ML estimates for real and hypothetical materials:

Compound  Symmetry  System  Method  Remark  Energy of formation for net charge -1 with the electron chemical potential at the VBM [eV]
Ag2SnTe2S  Cmc21  Al on S's site, in the growth that favours it most  ML-r2SCAN+rVV10 with HSE06 band edges  further charges may be stable  2.5
monoclinic lithium orthoantimonate (Li3SbO4)  P2/c, no. 13  N_O, Δμ at the growth limit of lowest defect ΔHf  ML-r2SCAN with HSE06 band edges  further charges may be stable  5.5
tetragonal CS32Si15  I-4, no. 82  H_i, Δμ at the growth limit of lowest defect ΔHf  ML-r2SCAN with HSE06 band edges  further charges may be stable  3.7
tetragonal Ag2HgSe4Si  I-4, no. 82  V_Se, Δμ at the growth limit of lowest defect ΔHf  ML-r2SCAN with HSE06 band edges  further charges may be stable  2.5
TlFe2Cu2AgTe2Se4  P21  Se vacancy, in the growth that favours it most  ML-r2SCAN+rVV10 with HSE06 band edges  further charges may be stable  2.4
monoclinic Al6As2Cu6S14Se3  C2, no. 5  V_Se, Δμ at the growth limit of lowest defect ΔHf  ML-r2SCAN with HSE06 band edges  further charges may be stable  2.7
Ni2ZnO3  Cmc21  interstitial H, in the growth that favours it most  ML-r2SCAN with HSE06 band edges  further charges may be stable  4.7
YAl7N8  Cm  Y vacancy, in the growth that favours it most  ML-r2SCAN with HSE06 band edges  further charges may be stable  6.6
orthorhombic K2AlF5·H2O  Cmcm, no. 63  N_F, Δμ at the growth limit of lowest defect ΔHf  ML-r2SCAN with HSE06 band edges  further charges may be stable  8.6
monoclinic gallium sesquisulfide (Ga2S3)  Cc, no. 9  Cr_Ga, Δμ at the growth limit of lowest defect ΔHf  ML-r2SCAN with HSE06 band edges  further charges may be stable  3.0
tetragonal ordered In0.5Al0.5P  I-42d, no. 122  Mg_In, Δμ at the growth limit of lowest defect ΔHf  ML-r2SCAN with HSE06 band edges  further charges may be stable  1.6
orthorhombic CdCu2Se2SiTe2  Fmm2, no. 42  Sm_Cd, Δμ at the growth limit of lowest defect ΔHf  ML-r2SCAN+rVV10 with HSE06 band edges  further charges may be stable  3.6